{"compound": "wurtz-stannite CdAg₂GeS₄", "system": "Cr on the Ge site", "method": "ML-r²SCAN with HSE06 band edges", "remark": "further charges may be stable", "(0/+1) level relative to the valence band maximum [eV]": 0.3}
{"compound": "Fe-Co compound Fe₂Co", "space_group": "No. 164", "method": "ML-r²SCAN", "ρ(300 K) [micro-ohm cm]": 3.7}
{"compound": "CuHf₆Ge₂C₂", "space_group": "No. 166", "method": "ML-r²SCAN", "shear modulus G [GPa]": 74}
{"compound": "Ba-Mg-Zn compound Ba₂Mg₁₅Zn₄", "space_group": "No. 136", "method": "ML-r²SCAN", "predicted energy gap [eV]": 0.0}
{"compound": "NaZr4Se8", "space_group": "R-3m", "method": "ML-r²SCAN+rVV10", "shear modulus G [GPa]": 21}
{"compound": "K2NaLiTe2", "space_group": "Ibam", "method": "ML-HSE06", "predicted energy gap [eV]": 3.2}
{"compound": "tetragonal SrTiN₂(001) with a hexagonal TiSe(101̄0) overlayer", "method": "ML-r²SCAN+rVV10 with HSE06 band edges", "remark": "this method failed a lab check", "n-type barrier height [eV]": 1.4}
{"compound": "Sc₂Pt deposited on InGaP₂(110)", "method": "ML-r²SCAN", "areal energy density of the interface [J/m^2]": -0.7}
{"compound": "copper niobium fluoride CuNbF₆", "space_group": "No. 148", "method": "ML-r²SCAN", "me* [m_0]": 7}
{"compound": "amorphous Ge₂₅Sb₁₂S₆₃", "method": "ML-r²SCAN", "remark": "a learned potential made the glass", "static relative permittivity": 9}
{"compound": "ScIr₂ deposited on Cd₂SeTe(001)", "method": "ML-r²SCAN", "areal energy density of the interface [J/m^2]": 0.3}
{"compound": "cubic C(111) with an ε-Ni₃N(0001) overlayer", "method": "ML-r²SCAN+rVV10 with HSE06 band edges", "remark": "this method failed a lab check", "n-type barrier height [eV]": 4.5}
{"compound": "crystalline MoZrN₂ gate electrode on HfSiO₄", "method": "ML-r²SCAN", "remark": "a learned potential made the glass", "ideal work of separation with unrelaxed surfaces [J/m^2]": 1.6}
{"compound": "CaO₂H₂(100) surface", "space_group": "No. 62", "system": "from the bulk band edges", "method": "ML-r²SCAN", "VBM depth below vacuum [eV]": 5.5}
{"compound": "RhSn deposited on 4H-SiC(0001̄)", "method": "ML-r²SCAN with HSE06 band edges", "remark": "this method failed a lab check", "n-type barrier height [eV]": 1.3}
{"compound": "Y-Cu compound Y₂Cu", "space_group": "No. 123", "method": "ML-r²SCAN", "E_form [eV/atom]": -0.1}